Estimated by a model fitted to DFT

Within ML-DFT-r2SCAN, interstitial tantalum (Ta_{i}) diffusion in bixbyite scandium(III) oxide (q=+5) is found to have a migration barrier of 2.34 eV.

Within surrogate DFT-r2SCAN, interstitial phosphorus (P_{i}) diffusion in cadmium(II) telluride (q=+5) is found to have a migration barrier of 1.72 eV.

Interstitial boron (B_{i}) diffusion in bixbyite indium sesquioxide (q=+1) was studied in ML-estimated DFT-HSE06, where its migration barrier equals 1.81 eV.

Within surrogate DFT-r2SCAN, Sc migration by the interstitial mechanism in C in Fd-3m (diamond-cubic, charge +1) is found to have a migration barrier of 2.43 eV.